Machine-learning estimates for known or invented materials (not simulated directly).

crystal; space group; system; method; remark; result
amorphous Ge24Si11Se65; -; -; an ML model of a learned potential; -; ρ_mass 3.73 g/cm³
Pa3KO8; R-3m; (0001)-oriented surface; ML-r²SCAN+rVV10; -; ionization energy 3.61 eV
Rh(001) on MgF2(100) (rutile structure); -; -; ML-r²SCAN+rVV10 with HSE06 band edges; -; electron Schottky barrier 3.22 eV
aluminum (100)/ML hafnium diselenide contact; -; -; ML-r²SCAN+rVV10 with HSE06 band edges; this method failed a lab check; electron Schottky barrier 0.26 eV
Zr3TaPb2C3; P3m1; (01-11) surface; ML-DFT-r2SCAN; -; surface energy per unit area 1.31 J m⁻²
Pt3Sn9S3O23; I4/mcm; -; ML-r²SCAN+rVV10; -; CBM effective mass 1.10 mₑ
Ni4ZnSb; C2/m; -; ML-DFT-r2SCAN; -; bulk modulus K 172 GPa
MnFeScRhO6; P3m1; -; ML-DFT-r2SCAN; -; average linear thermal expansion coefficient at room temperature 6.1 ×10⁻⁶ K⁻¹
Zn; P63/mmc; dilute Cu solute; ML-DFT-r2SCAN; -; E_sol relative to the pure solute element 0.15 eV
CdS; F-43m; neutral Cd monovacancy (VCd), at the Cd-rich extreme; ML-DFT-r2SCAN; -; defect formation enthalpy ΔHf 4.41 eV
Ta2Ga; I4/mcm; (102) surface; ML-DFT-r2SCAN; -; work function φ 4.25 eV
AlSc2BiTe5; Pm; -; ML-r²SCAN+rVV10; -; plasma energy 1.43 eV